Estimates, from a fitted model

Columns: ML-estimated static permittivity; ML-estimated Debye temperature [kelvin]
Rb₂Ba₉Ho₅Bi₃O₂₂: 25 280
ZnBi₂O₄ [P4/ncc, tetragonal]: 23 244
BaSn₀.₈₃Ti₀.₁₇O₃: 23 498
NiMoPbO6 [P21212]: 17 356
TbEuO3: 20 384
BGeO₄Rb: 6.2 440
Zn₁₇Fe₁₂Se₂₉: 11 242
Nd₃In₃C₂O₁₃: 17 384
Ni0.8Co0.2O: 12 570
Ti₀.₇Ta₁.₃N₃.₀₃O₀.₁₂: 72 494
Cs₃As₀.₉₂P₀.₀₈O₄: 8 179
ErAlTaO₆: 19 493
KEuI₃: 6.7 123
Nb2Ni2ZnAs4O14: 13 395
BaSiSe3: 11 187
Ho₂Ni₂O₅ [Pna2₁, orthorhombic]: 15 428